Surrogate-model predictions

When a pair made of a hafnium vacancy defect and a vanadium interstitial in baddeleyite-type hafnium oxide is calculated with surrogate HSE06, the binding energy of the complex (Vac_{Hf}⁻² + vanadium_{i}⁺³ ⇌ (Vac_{Hf}-vanadium_{i})⁺¹, energy released on pairing) is 4.8 eV. We ran ML-HSE06 on a pair made of chlorine at the carbon position and oxygen at the carbon position in 3C-silicon carbide and found that its binding energy of the complex (Fermi level at the conduction band minimum, energy released on pairing) is 1.1 eV. We ran ML-HSE06 on interstitial Na next to interstitial vanadium (V, which isn't a vacancy) in diamond cubic Si (Fd-3m) and found that its binding energy of the complex (Na_{i}⁺¹ + vanadium_{i}⁰ ⇌ (Na_{i}-vanadium_{i})⁺¹, energy released on pairing) is 0.34 eV. We ran estimated HSE06 on a pair made of germanium at the aluminum position and a fluorine interstitial in theta-alumina and found that its binding energy of the complex (neutral pair from neutral constituents, energy released on pairing) is 4.74 eV.